Estimates for ideal, clean interfaces

[surrogate r2SCAN+rVV10] orthorhombic Mo₂C (101) on an orthorhombic GeSe (100) substrate (remark: this method failed a lab check: work of separation): interfacial work of separation = 2.12 J/m²
[surrogate r2SCAN+rVV10] Pnnm PtGe2(110) on Pnma GdAlO3(001) (remark: this method failed a lab check: work of separation): interfacial work of separation = 0.77 J/m²
[surrogate r2SCAN+rVV10] cubic AuZn (111) on a trigonal CaMg₂As₂ (10-11) substrate (remark: this method failed a lab check: work of separation): interfacial work of separation = 1.36 J/m²
[surrogate r2SCAN+rVV10] cubic SmRh (111) on a cubic LaCd (111) substrate: interfacial work of separation = 2.81 J/m²